Machine-learning estimates for materials that may not exist (not simulated directly):

Task: estimate the ML-r2SCAN+D3 result for amorphous As₀.₄₆Se₀.₂₈S₀.₂₆ (remark: a learned potential made the glass).
Answer: formation energy E_f 0.0 eV/atom

Task: estimate the ML-r2SCANh result for HfCa₂O₄ (space group C2/m).
Answer: E_form -3.5 eV/atom

Task: estimate the ML-DFT (r2SCAN) result for a (11̄0)-oriented ScSr₄O₅ surface (space group P1̄).
Answer: E_vac − EF 2.9 eV

Q: What does ML-DFT (r2SCAN) give for SnOF₂ (space group C2/c)?
A: The bulk modulus B0 is 55 GPa.

Q: What does ML-DFT (r2SCAN) give for IrYbGe (space group P6̄2m)?
A: The shear modulus G is 66 GPa.

Task: estimate the ML-HSE06 + SOC result for Hg0.6875Zn0.25Cd0.0625Te/MgS0.0625Te0.9375 on CdSe0.125Te0.875(001) (remark: this method failed a lab check).
Answer: valence-band offset (first layer minus the second layer) 1.0 eV

Q: What does ML-DFT (r2SCAN) give for Ag2HgSiS4 (space group P41) (at 300 K)?
A: The lattice thermal conductivity κl in the absence of isotopic disorder is 0.3 W/m-K.

Task: estimate the ML-DFT (r2SCAN) result for amorphous Mg79Fe13Ta8 (remark: a learned potential made the glass).
Answer: mass per unit volume 3.2 g/cm³

Q: What does ML-r2SCAN+U give for GaZn₃₀NO₃₂ (space group P4/mmm)?
A: The electron effective mass is 0.26 m0.

Task: estimate the ML-DFT (r2SCAN) result for a (101)-oriented Ga₂Rh surface (space group I4/mmm).
Answer: E_vac − EF 4.4 eV

Task: estimate the ML-r2SCAN with HSE06's shift result for amorphous Bi₀.₄₆Si₀.₂₉Te₀.₂₅ (remark: a learned potential made the glass; this method failed a lab check).
Answer: predicted Tauc optical gap 0.6 eV

Q: What does an ML model of a dielectric-dependent hybrid + SOC give for the interface of KTaO₃ with Ca₀.₅Pb₀.₅Sn₀.₅Ti₀.₅O₃, pseudomorphic on PbSnO₃(001) (remark: this method failed a lab check)?
A: The conduction-band offset (second layer minus the first layer) is 0.6 eV.